Machine-learning estimates, not calculations

1. beta-Si3N4, Re_Si-V_N pair: estimated HSE06 binding energy (positive if they attract) (Fermi level at the conduction band's bottom) 1.32 eV